Rough figures, taken from calculations and perturbed at random

Substitutional nitrogen on the oxygen sublattice next to tantalum on the hafnium site in o-HfO2 [Pca21] was studied in approximate HSE06 (remark: some electrons of N_O–Ta_Hf(-6) may be the host's own; N_O–Ta_Hf(-6) may not be converged; some electrons of Ta_Hf(-5) may be the host's own; Ta_Hf(-5) may not be converged), where its binding energy (positive if they attract) (N_O(-1) + Ta_Hf(-5) → N_O–Ta_Hf(-6)) equals -0.56 eV. Within approximate HSE06, C occupying one Si site paired with Sb substituting for Si at nearest-neighbour distance in c-Si is found to have a fixed-charge binding energy (q = -1) of 0.53 eV.